A fitted model's guesses

Compound & Functional & Interface energy [J m-2] \\
\hline
MoP on AlGaSb2(001) & ML-r²SCAN & 1.20 \\
Er5Si3 on diamond(110) & ML-r²SCAN & 3.67 \\
Hf5Ga3 on AlGaN2(000-1) & ML-r²SCAN & -0.30 \\
NiAs on InP(110) & ML-r²SCAN & 0.79 \\